Estimated by a model fitted to DFT

P4<sub>2</sub>/mnm ZnF<sub>2</sub>(110)/C2/c Y<sub>2</sub>GeO<sub>5</sub>(10-1) junction
functional: ML-r2SCAN+rVV10
work of separation: 1.3 J m⁻²

Pm-3m SrHg(100) on R-3c AlF3(11-20)
functional: ML-r2SCAN+rVV10
remark: this method failed a lab check: work of separation
work of separation: 1 J m⁻²

I4/mcm Co<sub>2</sub>B(101)/Pm-3m LuMg(100) junction
functional: ML-r2SCAN+rVV10
work of separation: 3.7 J m⁻²

Fm-3m ZrC(100)/P4/nmm BaZrN<sub>2</sub>(001) junction
functional: ML-r2SCAN+rVV10
remark: this method failed a lab check: work of separation
work of separation: 0.8 J m⁻²

R-3m Ti5Al2C3(0001) on P6/mmm LaZn5(10-10)
functional: ML-r2SCAN+rVV10
work of separation: 3.3 J m⁻²

Cmcm BaZnOS(010)/Pnma YCuS<sub>2</sub>(100) junction
functional: ML-r2SCAN+rVV10
work of separation: 1.4 J m⁻²

Pbcn FeAl<sub>3</sub>Si<sub>2</sub>(001)/Fm-3m Al(110) junction
functional: ML-r2SCAN+rVV10
work of separation: 2.2 J m⁻²

Pm-3m Ti<sub>3</sub>InN(100)/Pm-3m BaSnO<sub>3</sub>(100) junction
functional: ML-r2SCAN+rVV10
remark: this method failed a lab check: work of separation
work of separation: 4 J m⁻²

Fm-3m TiN(100) on Pm-3m Ni3Ge(110)
functional: ML-r2SCAN+rVV10
work of separation: 2.8 J m⁻²

Mg(0001)/YAlO<sub>3</sub>(001) interface
functional: ML-r2SCAN+rVV10
remark: this method failed a lab check: a work of adhesion's change between two substrates
work of separation: 1 J m⁻²

Fm-3m Cu(100)/Pnnm PtGe<sub>2</sub>(010) junction
functional: ML-r2SCAN+rVV10
work of separation: 2.7 J m⁻²

Pm-3m TiIr<sub>3</sub>(110)/P2<sub>1</sub>/c Ca<sub>3</sub>WO<sub>6</sub>(010) junction
functional: ML-r2SCAN+rVV10
remark: this method failed a lab check: work of separation
work of separation: 2.4 J m⁻²

I4/mmm Pt<sub>2</sub>Si(112)/Pnma YScO<sub>3</sub>(100) junction
functional: ML-r2SCAN+rVV10
remark: this method failed a lab check: work of separation
work of separation: 1.6 J m⁻²

Fm-3m PtIn<sub>2</sub>(110)/I-4 Ti<sub>3</sub>Ge(101) junction
functional: ML-r2SCAN+rVV10
work of separation: 2.6 J m⁻²

P-6m2 WC(10-10)/P6<sub>3</sub>/mmc MgMoN<sub>2</sub>(0001) junction
functional: ML-r2SCAN+rVV10
remark: this method failed a lab check: work of separation
work of separation: 2.6 J m⁻²

P4<sub>2</sub>/mnm RuO<sub>2</sub>(100)/Pbca ZnAs(010) junction
functional: ML-r2SCAN+rVV10
remark: this method failed a lab check: work of separation
work of separation: 1.5 J m⁻²